Estimated by a model fitted to DFT

Q: What does surrogate HSE06 give for the nearest-neighbour pair of Mn substituting for Si and the F_O substitutional defect in sinoite (Si2N2O) (remark: shallow levels aren't counted)?
A: The transition level above valence band (-1/-3) is 5.57 eV.

Task: estimate the ML-HSE06 result for Nb on the Zn sublattice and one F atom in place of a host O atom on neighbouring sites in wurtzite ZnO (remark: shallow levels aren't counted).
Answer: +4/+3 thermodynamic level (from VBM) 1.15 eV

Task: estimate the surrogate HSE06 result for the nearest-neighbour configuration of S at a site normally held by O and Si occupying one Ga site in InGaZnO4 (P2/m) (an ordered alloy) (remark: shallow levels aren't counted).
Answer: +5/+3 ionization level above the VBM 0.18 eV

Task: estimate the ML-predicted HSE06 result for the As_O-Hf_Ge pair in α-quartz GeO2 (P3121) (remark: shallow levels aren't counted).
Answer: thermodynamic charge transition level (+1/0) from the valence band 2.75 eV

Q: What does estimated HSE06 give for the V_Mg-V_O pair in rock-salt MgO (remark: shallow levels aren't counted)?
A: The transition level above valence band (0/-1) is 3.79 eV.

Task: estimate the estimated HSE06 result for the Mn_Al substitutional defect paired with Ti occupying one Al site at nearest-neighbour distance in α-Al2O3 (remark: shallow levels aren't counted).
Answer: +1/0 ionization level above the VBM 2.87 eV

Task: estimate the estimated HSE06 result for the N_Se-Te_Se complex in zinc-blende ZnSe (remark: shallow levels aren't counted).
Answer: transition level for +1/-1 relative to the VBM 0.48 eV

Q: What does ML-predicted HSE06 give for Mo on Sn's site next to interstitial Cu in rutile SnO2 (remark: shallow levels aren't counted)?
A: The transition level above valence band (+3/+2) is 1.57 eV.

Task: estimate the surrogate HSE06 result for W occupying one B site in the first coordination shell of the Ge_B substitutional defect in bulk hexagonal BN (remark: shallow levels aren't counted).
Answer: ε(+2/+1) referenced to the valence band edge 2 eV

Q: What does ML-HSE06 give for Ca at a Zr site paired with a H_i interstitial in Hf0.5Zr0.5O2 in hafnia's polar orthorhombic form, with Hf and Zr in alternate (001) planes (remark: shallow levels aren't counted)?
A: The energy of the -1/-3 transition above the valence band top is 4.23 eV.

Task: estimate the ML-predicted HSE06 result for a complex of Cd at an In site and Ti substituting for In in zinc-blende InP (remark: shallow levels aren't counted).
Answer: thermodynamic charge transition level (0/-1) from the valence band 1.33 eV

Task: estimate the ML-predicted HSE06 result for hafnium in place of one zinc atom next to indium replacing a zinc atom in zinc-blende ZnTe (remark: shallow levels aren't counted).
Answer: E(+3/+1) − E_VBM 1.13 eV

Task: estimate the ML-estimated HSE06 result for the 1NN complex of In occupying one Zr site with substitutional Cl on the O site in monoclinic ZrO2 (P21/c) (remark: shallow levels aren't counted).
Answer: (+2/0) level measured from the valence band maximum 0.75 eV

Q: What does ML-predicted HSE06 give for the first-neighbour pair formed by Li substituting for Al and Fe at a site normally held by Al in wurtzite AlN (remark: shallow levels aren't counted)?
A: The energy of the -1/-2 transition above the valence band top is 1.94 eV.

Task: estimate the ML-estimated HSE06 result for the nearest-neighbour pair of the Sc-on-Hf substitution and substitutional K on the Hf site in HfO2 (Pca21) (remark: shallow levels aren't counted).
Answer: energy of the -2/-4 transition above the valence band top 2.05 eV

Q: What does surrogate HSE06 give for F on O's site next to interstitial Na in alpha-quartz SiO2 (remark: shallow levels aren't counted)?
A: The location of ε(0/-2) above the valence band edge is 7.59 eV.

Q: What does estimated HSE06 give for substitutional Ge on the Sr site as a nearest neighbour of a single Hf atom replacing Sr in tetragonal SrTiO3 (remark: shallow levels aren't counted)?
A: The transition level above valence band (+4/+2) is 2.26 eV.

Q: What does estimated HSE06 give for Ti on Ga's site next to Ti on Ga's site in β-Ga2O3 (remark: shallow levels aren't counted)?
A: The E(+1/0) − E_VBM is 3.63 eV.

Task: estimate the surrogate HSE06 result for the nearest-neighbour configuration of an interstitial Co atom and an extra C atom between lattice sites in C (Fd-3m) (remark: shallow levels aren't counted).
Answer: +1/0 charge-state transition energy above the VBM 2.39 eV

Q: What does ML-HSE06 give for the nearest-neighbour configuration of Ge substituting for Cu and Zr occupying one Cu site in cuprite Cu2O (remark: shallow levels aren't counted)?
A: The ε(+2/+1) − E_V is 0.92 eV.

Task: estimate the ML-estimated HSE06 result for a nearest-neighbor pair of boron substituting for silicon and substitutional silver on the silicon sublattice in beta-Si3N4 (P63/m) (remark: shallow levels aren't counted).
Answer: 0/-1 ionization level above the VBM 0.96 eV

Q: What does ML-estimated HSE06 give for a Be interstitial next to an extra, interstitial O atom in zinc-blende GaAs (remark: shallow levels aren't counted)?
A: The thermodynamic charge transition level (+2/0) from the valence band is 1 eV.

Task: estimate the ML-HSE06 result for a nearest-neighbor pair of Te in place of one O atom and P replacing a Sn atom in litharge-type SnO (remark: shallow levels aren't counted).
Answer: transition level above valence band (+1/-1) 0.5 eV

Q: What does surrogate HSE06 give for the nearest-neighbour pair of the O monovacancy and K occupying one Sc site in cubic Sc2O3 (Ia-3) (remark: shallow levels aren't counted)?
A: The transition level above valence band (0/-1) is 4.27 eV.

Q: What does ML-predicted HSE06 give for tellurium in place of one germanium atom next to an extra, interstitial lithium atom in diamond-cubic Ge (remark: shallow levels aren't counted)?
A: The position of the +3/+1 level above the VBM is 0.44 eV.

Task: estimate the surrogate HSE06 result for F on S's site next to Si on Mo's site in bulk 2H-MoS2 (remark: shallow levels aren't counted).
Answer: position of the -1/-2 level above the VBM 1.42 eV

Task: estimate the estimated HSE06 result for Sn on the Ga sublattice and Ta at a site normally held by Ga side by side in wurtzite GaN (P63mc) (remark: shallow levels aren't counted).
Answer: energy of the +2/+1 transition above the valence band top 2.46 eV

Task: estimate the estimated HSE06 result for interstitial C next to interstitial Co in silicon (remark: shallow levels aren't counted).
Answer: thermodynamic 0/-1 level above the valence band 0.87 eV

Q: What does surrogate HSE06 give for a complex of Te substituting for O and a Co interstitial in rutile TiO2 (P42/mnm) (remark: shallow levels aren't counted)?
A: The +5/+4 level, VBM-referenced is 0.98 eV.

Task: estimate the ML-predicted HSE06 result for the nearest-neighbour configuration of a vacant Ga site and the Cl interstitial in zinc-blende GaP (remark: shallow levels aren't counted).
Answer: +1/0 level relative to the VBM 0.12 eV

Task: estimate the ML-estimated HSE06 result for Fe on Si's site next to La on Zr's site in zircon, ZrSiO4 (remark: shallow levels aren't counted).
Answer: thermodynamic +1/0 level above the valence band 0.32 eV

Q: What does surrogate HSE06 give for Zn at a site normally held by W as a nearest neighbour of Si occupying one W site in tungstenite (WS2) (P63/mmc) (remark: shallow levels aren't counted)?
A: The E(-2/-3) − E_VBM is 1.27 eV.